{"formula": "NdCr2P2(103) surface", "sg": "I4/mmm, #139", "xc": "ML-RPBE", "adsorption energy of N by RPBE [eV]": -0.21}
{"formula": "wurtz-stannite Cu2MgSiSe4", "case": "fluorine replacing selenium, under the most favorable growth conditions for the defect", "xc": "ML-r²SCAN with HSE06 band edges", "remark": "further charges may be stable", "formation energy with Fermi level in mid gap [eV]": 2.26}
{"formula": "YCu5 on CdZnTe2(001)", "xc": "ML-r²SCAN", "interface energy [J/m²]": 0.06}
{"formula": "CsBiMgSe3(001) surface", "sg": "P2_1/m, #11", "case": "from the bulk band edges", "xc": "ML-HSE06", "ionization potential [eV]": 4.72}
{"formula": "SrFe2Pd4Ge4", "sg": "P-3m1, #164", "xc": "ML-r²SCAN", "plasma frequency [eV]": 2.72}
{"formula": "a-B0.5Al0.41Mg0.09Ox", "xc": "ML-r²SCAN+rVV10", "remark": "a learned potential made the glass", "formation energy [eV/atom]": -2.85}
{"formula": "RbMgNiF6", "sg": "P-1, #2", "xc": "ML-r²SCAN+U", "shear modulus [GPa]": 25.7}
{"formula": "ML MoTe2/Sn(100)", "xc": "ML-r²SCAN+rVV10 with HSE06 band edges", "remark": "this method failed a lab check", "electron barrier [eV]": 0.56}
{"formula": "amorphous Pt56Y37Si7 oxide", "xc": "ML-r²SCAN+rVV10", "remark": "a learned potential made the glass", "Young's modulus [GPa]": 88}
{"formula": "Pt (platinum)", "case": "dilute limit of Sn doping", "xc": "ML-r²SCAN", "heat of solution from its element [eV]": -1.45}
{"formula": "TaV2/Si(001), with In segregated at the interface", "xc": "ML-r²SCAN with HSE06 band edges", "remark": "this method failed a lab check", "electron barrier [eV]": 0.47}
{"formula": "Ru7In2(2-1-12) surface", "sg": "P-31m, #162", "xc": "ML-r²SCAN+rVV10", "surface energy [J/m2]": 2.13}
{"formula": "NaLuCoF7", "sg": "R-3m, #166", "xc": "ML-r²SCAN", "electronic permittivity": 2.45}
{"formula": "As2Se2S(101) surface", "sg": "Pnma, #62", "xc": "ML-r²SCAN+rVV10", "surface energy [J/m2]": 0.23}
{"formula": "Ba2Ag5Ga3", "sg": "Ibam", "xc": "ML-r²SCAN", "plasma frequency [eV]": 3.13}
{"formula": "Ti3SiC2 on 3C-SiC(001)", "xc": "ML-r²SCAN with HSE06 band edges", "remark": "this method failed a lab check", "electron barrier [eV]": 0.18}
{"formula": "ZrSnTe4", "sg": "P2/m, #10", "xc": "ML-r²SCAN, quasi-harmonic to first order", "mean linear thermal expansion at 300 K by r2SCAN [10⁻⁶/K]": 16.8}
{"formula": "Lu4Be2ZnO9", "sg": "Cmc21", "xc": "ML-r²SCAN", "electronic permittivity": 3.80}
{"formula": "Li(110) on LaScO3(100) (orthorhombic perovskite structure)", "xc": "ML-r²SCAN+rVV10 with HSE06 band edges", "electron barrier [eV]": 1.25}
{"formula": "Rb6Zr3Zn3GaS4Br25", "sg": "P-1", "case": "(01-1) surface", "xc": "ML-r²SCAN+rVV10", "ionization potential [eV]": 6.07}
{"formula": "C9H7ClO2", "sg": "P2_1, #4", "xc": "ML-r²SCAN+rVV10", "formation energy [eV/atom]": -0.21}
{"formula": "a-Si0.64P0.23La0.13Ox", "xc": "ML-r²SCAN with HSE06's shift", "remark": "a learned potential made the glass; this method failed a lab check", "estimated Tauc gap [eV]": 6.80}
{"formula": "CsAcMo2O8(10-13) surface", "sg": "P-3m1, #164", "case": "from the bulk band edges", "xc": "ML-r²SCAN", "ionization potential [eV]": 7.63}
{"formula": "HfZr2N4", "sg": "Fd-3m, #227", "xc": "ML-HSE06", "electronic permittivity": 7.68}